| Crystal | Space group | Theory | Hole eff. mass (ab plane) [mₑ] |
|---|---|---|---|
| RbNa3Ba4Cl12 | R32 | ML-r2SCAN+rVV10 | 7.8 |
| CrSnV2O10 | R-3m | ML-r2SCAN+rVV10 | 2.61 |
| KNa2LaCl6 | R3 | ML-r2SCAN+rVV10 | 18.3 |
| Sr6N3H2Cl | P-3m1 | ML-DFT-r2SCAN | 12.8 |